Surrogate-model predictions for possibly hypothetical materials (not first-principles results)

[ML-r2SCAN] amorphous SiO2/HfO2 with an oxide layer of 50% Ba and 50% Li (remark: a learned potential made the glass; this method failed a lab check; the HfO2 is largely crystalline): ΔV_th = -1.199 V
[ML-r2SCAN] monoclinic Bi2Al3Sc2HfBa8 (P2/m): bulk modulus = 22.8 GPa
[ML-r2SCAN] AuPb3 in contact with AlN(0001): γ_int = 1.90 J/m^2
[ML-r2SCAN+rVV10] PdAs2 (Pmn21): formation enthalpy = -0.34 eV per atom
[ML-PBEsol] CsNa8Br (R3m), (20-25) surface: work function Φ = 2.43 eV
[ML-r2SCAN] orthorhombic VBa2La (Cmcm): bulk modulus = 14.7 GPa
[an ML model of a dielectric-dependent hybrid + spin-orbit coupling] PbSnO3/SrTiO3 heterojunction, strained to GdAlO3 (001) (remark: this method failed a lab check): electron barrier from PbSnO3 into SrTiO3 = -0.11 eV
[ML-r2SCAN] RbCa2PuVO8 (P1): formation enthalpy = -2.85 eV per atom